Within ML-r²SCAN, NaCrNi2Rh5 (P4) is found to have an Im ε_inter at ħω = 0.5 eV of 128.
Within ML-r²SCAN, Zn4AgPt4Pb8Au4 (R-3m) is found to have an Im ε_inter at ħω = 0.5 eV of 106.
Within ML-r²SCAN, LaGa6MoRh7Se12 (P-62m) is found to have an Im ε_inter at ħω = 0.5 eV of 18.4.
Within ML-r²SCAN, ClCu6Sn (P-3c1) is found to have an Im ε_inter at ħω = 0.5 eV of 61.
Within ML-r²SCAN, intermetallic Mg5Pb3 (P6_3/mcm) is found to have an Im ε_inter at ħω = 0.5 eV of 37.6.
Within ML-r²SCAN, Mn3Pd20P6 (Cmmm) is found to have an Im ε_inter at ħω = 0.5 eV of 68.
Within ML-r²SCAN, intermetallic YCuAg2 (C2/c) is found to have an Im ε_inter at ħω = 0.5 eV of 73.
intermetallic LiRhAl2 (Cmme) was studied in ML-r²SCAN, where its Im ε_inter at ħω = 0.5 eV equals 46.
rubidium zirconium oxide (RbZr3O6) (Cmc2_1) was studied in ML-r²SCAN, where its Im ε_inter at ħω = 0.5 eV equals 2.04.
Within ML-r²SCAN, intermetallic Ce5BeCu15Sn3 (Pm) is found to have an Im ε_inter at ħω = 0.5 eV of 88.
FeCo6Ru (Fm-3m) was studied in ML-r²SCAN, where its Im ε_inter at ħω = 0.5 eV equals 73.
Within ML-r²SCAN, intermetallic Sc2Mg3Sn2 (R3m) is found to have an Im ε_inter at ħω = 0.5 eV of 36.8.
Within ML-r²SCAN, ZrPt5Sb (P4/mmm) is found to have an Im ε_inter at ħω = 0.5 eV of 31.4.
niobium titanium phosphide (NbTiP) (Pnma) was studied in ML-r²SCAN, where its Im ε_inter at ħω = 0.5 eV equals 67.
GaAs3Pd2Pt10 (R-3m) was studied in ML-r²SCAN, where its Im ε_inter at ħω = 0.5 eV equals 84.
Within ML-r²SCAN, intermetallic ScBe4Al (F-43m) is found to have an Im ε_inter at ħω = 0.5 eV of 46.
Sr3SiGe18Ir12F5 (P1) was studied in ML-r²SCAN, where its Im ε_inter at ħω = 0.5 eV equals 10.6.
Zr4UAl2Ga3Fe (I4/mmm) was studied in ML-r²SCAN, where its Im ε_inter at ħω = 0.5 eV equals 61.
Within ML-r²SCAN, La3Mg3Zn2Sn2Pt2 (R-3m) is found to have an Im ε_inter at ħω = 0.5 eV of 34.8.
barium palladium aluminum oxide (Ba2PdAlO6) (Fm-3m) was studied in ML-r²SCAN, where its Im ε_inter at ħω = 0.5 eV equals 5.8.
Within ML-r²SCAN, intermetallic SmCuRu (P6_3/mmc) is found to have an Im ε_inter at ħω = 0.5 eV of 44.3.
Within ML-r²SCAN, intermetallic BaLa2Sc3 (P6/mmm) is found to have an Im ε_inter at ħω = 0.5 eV of 71.
intermetallic Y2Pt2Ga3 (C2/m) was studied in ML-r²SCAN, where its Im ε_inter at ħω = 0.5 eV equals 60.
Within ML-r²SCAN, ScAg2Sn (P63/mmc) is found to have an Im ε_inter at ħω = 0.5 eV of 26.3.